Machine-learning estimates, not calculations

Within estimated r2SCAN+rVV10, the hexagonal YSi2(10-11)/rhombohedral InSe(0001) interface (remark: this method failed a lab check: work of separation) is found to have a work of separation of 0.3 J/m^2.
Within estimated r2SCAN+rVV10, the orthorhombic Pb2OClF(001)/monoclinic TlAsS2(001) interface is found to have a work of separation of 0.3 J/m^2.
Within estimated r2SCAN+rVV10, R-3m Sb(0001) on P6/mmm HfB2(10-11) is found to have a work of separation of 1.2 J/m^2.
the orthorhombic Nb2C(100)/cubic NbN(100) interface was studied in estimated r2SCAN+rVV10, where its work of separation equals 3.1 J/m^2.